Cu₂La₈Pd in C2/m by ML-DFT (r2SCAN) → shear modulus 13.2 GPa
ThN(100) (Fm3̄m) covered by BaMg₂P₂(0001) (P3̄m1) by ML-r²SCAN+rVV10 (remark: this method failed a lab check) → ideal work of separation (W_sep) 1.38 J m⁻²